Calculated results with some random noise added

{"compound": "HfZrO4", "space_group": "Pc", "system": "Pd migration by the interstitial mechanism, ordered ferroelectric, charge +2", "method": "approximate r2SCAN meta-GGA", "migration barrier (along [1 0 0]) [eV]": 2.03}
{"compound": "rhombohedral LaAlO₃", "system": "P diffusing interstitially, q = -1", "method": "approximate HSE06 hybrid DFT", "remark": "r2SCAN's barrier changed by -0.32 eV from the smaller supercell to the larger, so it may not be converged in the cell's size", "migration barrier (in all three dimensions) [eV]": 1.19}
{"compound": "bulk 2H-MoS₂", "system": "Fe diffusing interstitially, q = +1, unpaired electrons: 3", "method": "approximate r2SCAN meta-GGA", "migration barrier (within the (0 0 1) plane) [eV]": 0.55}
{"compound": "corundum Al₂O₃", "system": "Au diffusing interstitially, q = +1", "method": "approximate r2SCAN meta-GGA", "migration barrier (in all three dimensions) [eV]": 0.97}
{"compound": "wurtzite BeO", "system": "Ti diffusing interstitially, q = +4", "method": "approximate HSE06 hybrid DFT", "remark": "In r2SCAN another form that isn't compact lies up to 0.1 eV below the one that the barrier counts from", "migration barrier (within the (0 0 1) plane) [eV]": 2.1}
{"compound": "In2O3", "space_group": "Ia-3", "system": "S migration by the vacancy mechanism, bixbyite, on O's site, paired with a vacancy of O, charge +2", "method": "approximate HSE06 hybrid DFT", "migration barrier (in all three dimensions) [eV]": 2.3}
{"compound": "zinc-blende BN", "system": "Br diffusing interstitially, q = -1", "method": "approximate r2SCAN meta-GGA", "migration barrier (in all three dimensions) [eV]": 4.25}
{"compound": "hexagonal La₂O₃", "system": "Cu diffusing interstitially, q = +2, unpaired electrons: 1", "method": "approximate r2SCAN meta-GGA", "remark": "The lowest form's or the saddle's largest moves, in the smaller cell and then in HSE06, add up to over 0.8 Å, so HSE06's value is less sure", "migration barrier (within the (0 0 1) plane) [eV]": 0.27}
{"compound": "monoclinic HfO₂", "system": "Cr diffusing interstitially, q = +3, unpaired electrons: 3", "method": "approximate HSE06 hybrid DFT", "migration barrier (along [1 0 1]) [eV]": 2.79}
{"compound": "orthorhombic Si₂N₂O", "system": "Sn diffusing interstitially, q = 0", "method": "approximate HSE06 hybrid DFT", "migration barrier (along [0 0 1]) [eV]": 1.45}
{"compound": "rhombohedral LiTaO₃", "system": "vanadium diffusing interstitially, q = +5", "method": "approximate r2SCAN meta-GGA", "remark": "The lowest form's or the saddle's largest moves, in the smaller cell and then in HSE06, add up to over 0.8 Å, so HSE06's value is less sure", "migration barrier (in all three dimensions) [eV]": 3.07}
{"compound": "3C-SiC", "system": "O diffusing interstitially, q = 0", "method": "approximate r2SCAN meta-GGA", "remark": "r2SCAN's barrier changed by +0.33 eV from the smaller supercell to the larger, so it may not be converged in the cell's size", "migration barrier (in all three dimensions) [eV]": 2.79}